Learned estimates of DFT results (not simulated directly)

ML-r2SCAN meta-GGA run on ScMn2Ni10 in Cmcm finished: G = 83 GPa
ML-r2SCAN+rVV10 run on Ag2FeBO4 in Pc finished: G = 26.3 GPa
ML-r2SCAN meta-GGA run on CaMgZr2N4 in Cmcm finished: G = 95 GPa
ML-r2SCAN meta-GGA run on LaYVIn2Pd in P2/m finished: G = 33.2 GPa
ML-r2SCAN meta-GGA run on ScNi2Ga3 in P6/mmm finished: G = 73 GPa
ML-r2SCAN+U run on Mn7Be4CuF24 in I41/acd finished: G = 33.5 GPa
ML-r2SCAN+U+rVV10 run on InV(BF4)F2 in P1 finished: G = 6.9 GPa
ML-r2SCAN meta-GGA run on CaPt6P4 in P-6m2 finished: G = 31.2 GPa
ML-r2SCAN+rVV10 run on C4H10N3O5As in P-1 finished: G = 7.8 GPa
ML-r2SCAN meta-GGA run on Ti2RuIr2GeSi in I212121 finished: G = 103 GPa
ML-r2SCAN meta-GGA run on Na3Mn2Ni6Bi6Pb3 in Cmm2 finished: G = 24.7 GPa
ML-r2SCAN+rVV10 run on Ta8Nb12C15 in I-4m2 finished: G = 179 GPa
ML-r2SCAN meta-GGA run on Cs2ErCd2BiMo3O15 in I-42d finished: G = 21.9 GPa
ML-r2SCAN meta-GGA run on V2Pd6Zn in Fmmm finished: G = 65 GPa
ML-r2SCAN+rVV10 run on CsRb4KBi2 in P-6m2 finished: G = 5.5 GPa
ML-r2SCAN meta-GGA run on Ca4Y3Ga9CuNi5 in C2/m finished: G = 39.2 GPa
ML-r2SCAN meta-GGA run on Sc4N2BiAs in P-6m2 finished: G = 63 GPa
ML-r2SCAN meta-GGA run on Ce3Te7O20 in P21/c finished: G = 29.7 GPa
ML-r2SCAN+U run on Ca2NiPtO6 in P21/c finished: G = 58 GPa
ML-r2SCAN meta-GGA run on Sc5O3 in Pnma finished: G = 68 GPa
ML-r2SCAN meta-GGA run on SnY2In6 in P6/mmm finished: G = 16.1 GPa
ML-r2SCAN meta-GGA run on Pa6UN12 in R-3 finished: G = 80 GPa
ML-r2SCAN meta-GGA run on ScTi3V4Ge4 in I4/mmm finished: G = 65 GPa
ML-r2SCAN+rVV10 run on BiGaTiS5 in Pna21 finished: G = 21.0 GPa